Properties predicted by machine learning (not first-principles results)

ML-r²SCAN+U+rVV10 run on monoclinic CuLi₃F₆ (102̄) surface (P2₁/c) finished: ionization potential = 8.56 eV
ML-r²SCAN run on Mn2NiCo (P4/mmm) finished: plasma frequency = 4.51 eV
ML-r²SCAN+rVV10 with HSE06 band edges run on Sr₂SnS₄(010)/hexagonal gallium nitride (101̄0) finished: valence offset (film less substrate) = -0.12 eV
ML-r²SCAN run on LaIr/zirconia interface (remark: a learned potential made the glass; this method failed a lab check) finished: effective work function = 3.58 eV
ML-HSE06 run on monoclinic LuMoAs₃O₁₂ (P2₁/c) finished: predicted band gap = 4.00 eV
ML-r²SCAN+U+rVV10 run on monoclinic Co₃F₈ (Cc) finished: shear modulus = 30.2 GPa
ML-r²SCAN with HSE06's shift run on amorphous Sb35Ge34Se31 (remark: a learned potential made the glass; this method failed a lab check) finished: predicted Tauc gap = 0.38 eV
ML-r²SCAN+rVV10 with HSE06 band edges run on molybdenum(111)/1L tin diselenide junction (remark: this method failed a lab check) finished: electron barrier = 0.34 eV